{"compound": "Nb3B4", "space_group": "Immm", "method": "ML-DFT (r2SCAN)", "mean linear CTE at room temperature [×10⁻⁶ K⁻¹]": 5.2}
{"compound": "Zr2V2N5", "space_group": "I-42m", "method": "ML-DFT (r2SCAN)", "mean linear CTE at room temperature [×10⁻⁶ K⁻¹]": 8.2}
{"compound": "grossite Al₄CaO₇", "method": "ML-r²SCAN, quasi-harmonic to first order", "average linear CTE at room temperature (r2SCAN) [×10⁻⁶ K⁻¹]": 2.6}
{"compound": "HfO₄Zn₂", "space_group": "R3̄", "method": "ML-r²SCAN, quasi-harmonic to first order", "average linear CTE at room temperature (r2SCAN) [×10⁻⁶ K⁻¹]": 0.7}
{"compound": "As₄Y₃", "space_group": "I4̄3d", "method": "ML-r²SCAN, quasi-harmonic to first order", "average linear CTE at room temperature (r2SCAN) [×10⁻⁶ K⁻¹]": 14.5}
{"compound": "Fe₄Ge₄V₂Y", "space_group": "Pnma", "method": "ML-DFT (r2SCAN)", "mean linear CTE at room temperature [×10⁻⁶ K⁻¹]": 11.2}
{"compound": "Al₆GePdRu₄", "space_group": "P1", "method": "ML-r²SCAN, quasi-harmonic to first order", "average linear CTE at room temperature (r2SCAN) [×10⁻⁶ K⁻¹]": 7.8}
{"compound": "Ho₂Te₃", "space_group": "Fddd", "method": "ML-r²SCAN+rVV10", "mean linear CTE at room temperature [×10⁻⁶ K⁻¹]": 11.1}
{"compound": "Ca₂CuGe₃", "space_group": "P6/mmm", "method": "ML-DFT (r2SCAN)", "mean linear CTE at room temperature [×10⁻⁶ K⁻¹]": 14.5}
{"compound": "C₁₀H₉NO₆Zn", "space_group": "P1̄", "method": "ML-DFT (r2SCAN)", "mean linear CTE at room temperature [×10⁻⁶ K⁻¹]": 15.3}
{"compound": "C11H12O3", "space_group": "P21", "method": "ML-DFT (r2SCAN)", "mean linear CTE at room temperature [×10⁻⁶ K⁻¹]": 23.4}
{"compound": "SeSiTl₂", "space_group": "I4̄2d", "method": "ML-r²SCAN+rVV10", "mean linear CTE at room temperature [×10⁻⁶ K⁻¹]": 12.8}
{"compound": "Ag₂As₈Co₃Mg₅Ni₃", "space_group": "P4/mmm", "method": "ML-r²SCAN, quasi-harmonic to first order", "average linear CTE at room temperature (r2SCAN) [×10⁻⁶ K⁻¹]": 15.8}
{"compound": "Mn₃S₄", "space_group": "P6₃/m", "method": "ML-DFT (r2SCAN)", "mean linear CTE at room temperature [×10⁻⁶ K⁻¹]": 14.7}
{"compound": "Ti3PbN", "space_group": "Pm-3m", "method": "ML-DFT (r2SCAN)", "mean linear CTE at room temperature [×10⁻⁶ K⁻¹]": 8.6}
{"compound": "O₈RbS₂Yb", "space_group": "P2/c", "method": "ML-DFT (r2SCAN)", "mean linear CTE at room temperature [×10⁻⁶ K⁻¹]": 16.3}
{"compound": "CoCu₂Pa", "space_group": "R3m", "method": "ML-r²SCAN, quasi-harmonic to first order", "average linear CTE at room temperature (r2SCAN) [×10⁻⁶ K⁻¹]": 12.3}
{"compound": "Fe₃N₂O", "space_group": "Immm", "method": "ML-r²SCAN, quasi-harmonic to first order", "average linear CTE at room temperature (r2SCAN) [×10⁻⁶ K⁻¹]": 10.2}
{"compound": "Gd2SiO5", "space_group": "P21/c", "method": "ML-DFT (r2SCAN)", "mean linear CTE at room temperature [×10⁻⁶ K⁻¹]": 7.3}
{"compound": "PdSeTeZr", "space_group": "P4/mmm", "method": "ML-DFT (r2SCAN)", "mean linear CTE at room temperature [×10⁻⁶ K⁻¹]": 13.2}
{"compound": "As₂B₄CoOs", "space_group": "Pbcm", "method": "ML-r²SCAN, quasi-harmonic to first order", "average linear CTE at room temperature (r2SCAN) [×10⁻⁶ K⁻¹]": 5.9}
{"compound": "BaCaF₆Nd₂O₂", "space_group": "P4mm", "method": "ML-r²SCAN, quasi-harmonic to first order", "average linear CTE at room temperature (r2SCAN) [×10⁻⁶ K⁻¹]": 17.3}
{"compound": "LuNi₂", "space_group": "Fd3̄m", "method": "ML-r²SCAN, quasi-harmonic to first order", "average linear CTE at room temperature (r2SCAN) [×10⁻⁶ K⁻¹]": 11.8}
{"compound": "MoO₄Sr", "space_group": "I4₁/a", "method": "ML-r²SCAN, quasi-harmonic to first order", "average linear CTE at room temperature (r2SCAN) [×10⁻⁶ K⁻¹]": 12.0}
{"compound": "PtSc₂", "space_group": "I4/mmm", "method": "ML-r²SCAN, quasi-harmonic to first order", "average linear CTE at room temperature (r2SCAN) [×10⁻⁶ K⁻¹]": 11.3}
{"compound": "Ca₂O₄Si", "space_group": "Pnma", "method": "ML-r²SCAN, quasi-harmonic to first order", "average linear CTE at room temperature (r2SCAN) [×10⁻⁶ K⁻¹]": 7.9}
{"compound": "CrGeO₃", "space_group": "P3̄1m", "method": "ML-DFT (r2SCAN)", "mean linear CTE at room temperature [×10⁻⁶ K⁻¹]": 4.4}
{"compound": "As₄Zr₅", "space_group": "P6₃/mcm", "method": "ML-DFT (r2SCAN)", "mean linear CTE at room temperature [×10⁻⁶ K⁻¹]": 10.5}
{"compound": "CaCo₂Si₂", "space_group": "I4/mmm", "method": "ML-r²SCAN, quasi-harmonic to first order", "average linear CTE at room temperature (r2SCAN) [×10⁻⁶ K⁻¹]": 9.7}
{"compound": "In2HfO5", "space_group": "P1", "method": "ML-DFT (r2SCAN)", "mean linear CTE at room temperature [×10⁻⁶ K⁻¹]": 5.9}
{"compound": "InZr₇", "space_group": "Fm3̄m", "method": "ML-r²SCAN, quasi-harmonic to first order", "average linear CTE at room temperature (r2SCAN) [×10⁻⁶ K⁻¹]": 7.9}
{"compound": "As₂₄CdGa₈Sn₈Zn₇", "space_group": "Cm", "method": "ML-r²SCAN, quasi-harmonic to first order", "average linear CTE at room temperature (r2SCAN) [×10⁻⁶ K⁻¹]": 6.8}